Estimates for ideal, clean interfaces

- CuZn (110) on top of Al-ended V₂AlC (0001): ML-predicted r²SCAN+rVV10 (remark: this method has passed no lab check, and failed one on pairs that react) interfacial work of separation 2.89 J m⁻²
- Cr₃C (011) [Pnma]/CoPt (001) [P4/mmm] interface: ML-predicted r²SCAN+rVV10 interfacial work of separation 4.81 J m⁻²
- Pb (001) on top of Nb₂C (0001): ML-predicted r²SCAN+rVV10 (remark: this method has passed no lab check, and failed one on pairs that react) interfacial work of separation 2.56 J m⁻²
- C (0001) [P6₃/mmc]/LiZn (100) [Fd-3m] interface: ML-predicted r²SCAN+rVV10 interfacial work of separation 0.56 J m⁻²
- Fd-3m TiW(110) [bcc (110)] on P2/c InNbO4(110): ML-predicted r²SCAN+rVV10 (remark: this method failed a lab check: work of separation) interfacial work of separation 2.94 J m⁻²
- Au (001) on top of Sr-ended SrHfO₃ (101): ML-predicted r²SCAN+rVV10 (remark: this method failed a lab check: a work of adhesion's change between two substrates) interfacial work of separation 0.95 J m⁻²
- I41md TaP(103) on P-1 HfZrO4(001) [baddeleyite (001)]: ML-predicted r²SCAN+rVV10 (remark: this method failed a lab check: work of separation) interfacial work of separation 1.13 J m⁻²
- RbSmS₂ (10-14) [R-3m]/NiCl₂ (0001) [R-3m] interface: ML-predicted r²SCAN+rVV10 interfacial work of separation 0.28 J m⁻²
- MoP₂ (010) [Cmc2₁]/RuAs₂ (010) [Pnnm] interface: ML-predicted r²SCAN+rVV10 (remark: this method failed a lab check: work of separation) interfacial work of separation 1.49 J m⁻²
- Fm-3m LaSb(100) on Fm-3m LiF(100): ML-predicted r²SCAN+rVV10 (remark: this method failed a lab check: work of separation) interfacial work of separation 0.33 J m⁻²
- Sn (100) [I4₁/amd]/CrB (010) [Cmcm] interface: ML-predicted r²SCAN+rVV10 interfacial work of separation 3.21 J m⁻²
- P-3m1 PtSe2(0001) on Pnma SrZnO2(001): ML-predicted r²SCAN+rVV10 (remark: this method failed a lab check: work of separation) interfacial work of separation 0.59 J m⁻²
- CuS (0001) [P6₃/mmc]/Nd (0001) [P6₃/mmc] interface: ML-predicted r²SCAN+rVV10 interfacial work of separation 4.42 J m⁻²
- Ti (0001) [P6₃/mmc]/PrN (100) [Fm-3m] interface: ML-predicted r²SCAN+rVV10 (remark: this method failed a lab check: work of separation) interfacial work of separation 2.75 J m⁻²
- CuZn (110) on top of C49-type TiSi₂ (001): ML-predicted r²SCAN+rVV10 (remark: this method has passed no lab check, and failed one on pairs that react) interfacial work of separation 2.56 J m⁻²
- Ni(111) on Ta2O5(111) (B-type pentoxide structure): ML-predicted r²SCAN+rVV10 (remark: this method failed a lab check: a work of adhesion's change between two substrates) interfacial work of separation 1.22 J m⁻²
- Tl (0001) on top of N-ended Ta₂N (11−21): ML-predicted r²SCAN+rVV10 (remark: this method has passed no lab check, and failed one on pairs that react) interfacial work of separation 0.9 J m⁻²
- R-3m RbSmSe2(10-14) on F-43m TmNiSb(110): ML-predicted r²SCAN+rVV10 interfacial work of separation 1.04 J m⁻²
- I4/m Ta4N5(001) on Pm-3m MgPd(100): ML-predicted r²SCAN+rVV10 interfacial work of separation 2.48 J m⁻²
- ZrSe₂ (0001) [P-3m1]/GaSe (0001) [P-6m2] interface: ML-predicted r²SCAN+rVV10 interfacial work of separation 0.32 J m⁻²
- Zr₃Te (110) [I-4]/Re (10-10) [P6₃/mmc] interface: ML-predicted r²SCAN+rVV10 interfacial work of separation 4.75 J m⁻²
- Co₂FeAl (110) [Fm-3m]/Fe (100) [Im-3m] interface: ML-predicted r²SCAN+rVV10 interfacial work of separation 4.44 J m⁻²
- Co (0001) on top of TiSi (110): ML-predicted r²SCAN+rVV10 (remark: this method has passed no lab check, and failed one on pairs that react) interfacial work of separation 3.5 J m⁻²
- I4/mmm MoSi2(110) on Fm-3m Pd(110): ML-predicted r²SCAN+rVV10 interfacial work of separation 4.32 J m⁻²